Estimates from a network trained on simulations for materials that may not exist.

ML-r2SCAN run on Ti7As4 (C2/m) finished: imaginary part of the dielectric constant due to interband transitions at 3 eV = 12.7
ML-r2SCAN+U run on BaCe3Mn4O12 (Pbca) finished: imaginary part of the dielectric constant due to interband transitions at 3 eV = 1.49
ML-r2SCAN+rVV10 run on CoSbP (Pmna) finished: imaginary part of the dielectric constant due to interband transitions at 3 eV = 25.7
ML-r2SCAN run on Ba3Ca2La4Au15 (P-3) finished: imaginary part of the dielectric constant due to interband transitions at 3 eV = 6.89